Estimated by a model fitted to DFT

| Compound | Symmetry | System | Method | Remark | Result |
|---|---|---|---|---|---|
| 4H-SiC | P63mc | Be on Si's site next to interstitial Li | ML-predicted hybrid DFT (HSE06) | shallow levels aren't counted | ε(0/−1) − Ev 0.49 eV |
| wurtzite GaN | P63mc | Cl on N's site next to interstitial Fe | ML-hybrid DFT (HSE06) | - | Eb (Fermi level at the conduction band minimum, positive = bound) 0.3 eV |
| tetragonal SrTiO3 | I4/mcm | Ca on Sr's site next to Na on Ti's site | estimated hybrid DFT (HSE06) | - | Eb (neutral pair from neutral constituents, positive = bound) 0.25 eV |
| HfZrO4 | Pc | W_Hf–Li_i complex, alloy with ordered site occupancy | surrogate hybrid DFT (HSE06) | shallow levels aren't counted | ε(−3/−5) − Ev 5.35 eV |
| zinc-blende GaAs | F-43m | Fe on Ga's site next to Sn on Ga's site | ML-estimated hybrid DFT (HSE06) | - | Eb (Fe_Ga^{0} + Sn_Ga^{+1} -> (Fe_Ga-Sn_Ga)^{+1}, positive = bound) 0.05 eV |
| zinc-blende SiGe | - | H_i–Si_i complex, alloy with ordered site occupancy | ML-hybrid DFT (HSE06) | - | Eb (neutral pair from neutral constituents, positive = bound) 2 eV |
| CdTe | - | Mg_Cd–W_Cd complex | ML-predicted hybrid DFT (HSE06) | - | Eb (Fermi level at the conduction band minimum, positive = bound) 0.07 eV |
| bixbyite Y2O3 | - | Ba_Y–Zn_Y complex | ML-estimated hybrid DFT (HSE06) | shallow levels aren't counted | ε(+1/0) − Ev 0.7 eV |
| α-quartz SiO2 | P3221 | vacancy-assisted diffusion of substitutional F on O sites, +3 charge state | ML-DFT (r2SCAN) | - | migration barrier 3.41 eV |
| cubic Sc2O3 | - | defect pair of Mn incorporated on the Sc sublattice and the vanadium interstitial | ML-predicted hybrid DFT (HSE06) | - | Eb (Mn_Sc^{-2} + vanadium_i^{0} -> (Mn_Sc-vanadium_i)^{-2}, positive = bound) 1.14 eV |
| cassiterite (SnO2) | - | Ta_Sn–Cu_i complex | surrogate hybrid DFT (HSE06) | shallow levels aren't counted | ε(+3/+2) − Ev 1.1 eV |
| bixbyite In2O3 | - | C_O–Ca_In complex | surrogate hybrid DFT (HSE06) | shallow levels aren't counted | Ec − ε(+3/+1) 0.02 eV |
| Si | - | defect pair of the Li interstitial and the vanadium interstitial | surrogate hybrid DFT (HSE06) | shallow levels aren't counted | ε(+1/0) − Ev 0.89 eV |
| β-Si3N4 | P63/m | B on Si's site next to C on N's site | ML-hybrid DFT (HSE06) | shallow levels aren't counted | Ec − ε(+1/0) 5.06 eV |
| alpha-quartz GeO2 | - | In_Ge–V_Ge complex | estimated hybrid DFT (HSE06) | shallow levels aren't counted | ε(−2/−3) − Ev 4.54 eV |
| monoclinic ZrO2 | P21/c | C on Zr's site next to interstitial O | ML-predicted hybrid DFT (HSE06) | - | Eb (neutral pair from neutral constituents, positive = bound) 0.8 eV |
| GaP | - | As hopping between interstitial positions, +1 charge state | ML-estimated hybrid DFT (HSE06) | - | migration barrier 0.65 eV |
| θ-Al2O3 | - | In_Al–Li_Al complex | ML-hybrid DFT (HSE06) | - | Eb (Fermi level at the valence band maximum, positive = bound) 0.03 eV |
| beta-Ga2O3 | - | P_Ga–Ga_i complex | ML-hybrid DFT (HSE06) | - | Eb (Fermi level at the host's own trapped hole's level, positive = bound) -1.51 eV |
| zinc-blende AlAs | F-43m | B on Al's site next to interstitial F | estimated hybrid DFT (HSE06) | - | Eb (Fermi level at the valence band maximum, positive = bound) 0.3 eV |
| baddeleyite-type HfO2 | - | Ag_Hf–Ti_Hf complex | ML-hybrid DFT (HSE06) | - | Eb (Ag_Hf^{-3} + Ti_Hf^{0} -> (Ag_Hf-Ti_Hf)^{-3}, positive = bound) 0.42 eV |
| AlN | - | As_N–Ga_Al complex | ML-estimated hybrid DFT (HSE06) | - | Eb (As_N^{+2} + Ga_Al^{0} -> (As_N-Ga_Al)^{+2}, positive = bound) 0.29 eV |
| zircon-type HfSiO4 | I41/amd | Mn hopping between interstitial positions, +2 charge state | ML-predicted hybrid DFT (HSE06) | - | migration barrier 0.48 eV |
| 2H-MoS2 | P63/mmc | Ta_Mo–Be_i complex | estimated hybrid DFT (HSE06) | - | Eb (Fermi level in the middle of the gap, positive = bound) 0.97 eV |
| 2H-WSe2 | - | O_Se–Sr_W complex | surrogate hybrid DFT (HSE06) | shallow levels aren't counted | ε(0/−1) − Ev 0.53 eV |
| orthorhombic Si2N2O | Cmc21 | Cr hopping between interstitial positions, +3 charge state | ML-predicted DFT (r2SCAN) | - | migration barrier 0.75 eV |
| Ge | Fd-3m | Ti migration by the interstitial mechanism, diamond-cubic, charge 0 | ML-predicted DFT (r2SCAN) | - | migration barrier 1.2 eV |
| hexagonal La2O3 | P-3m1 | Br on O's site next to Zr on La's site | estimated hybrid DFT (HSE06) | - | Eb (Br_O^{+1} + Zr_La^{+1} -> (Br_O-Zr_La)^{+2}, positive = bound) 0.48 eV |
| 2H-WS2 | P63/mmc | F on S's site next to Si on W's site | surrogate hybrid DFT (HSE06) | - | Eb (neutral pair from neutral constituents, positive = bound) 1.62 eV |
| garnet Y3Al5O12 | Ia-3d | Be hopping between interstitial positions, +2 charge state | ML-predicted DFT (r2SCAN) | - | migration barrier 0.91 eV |
| C | Fd-3m | interstitial Li next to interstitial Mn | ML-estimated hybrid DFT (HSE06) | - | Eb (neutral pair from neutral constituents, positive = bound) 3.21 eV |
| ceria (CeO2) | - | Ce_i–Cl_i complex | surrogate hybrid DFT (HSE06) | - | Eb (Ce_i^{+2} + Cl_i^{-1} -> (Ce_i-Cl_i)^{+1}, positive = bound) 0.8 eV |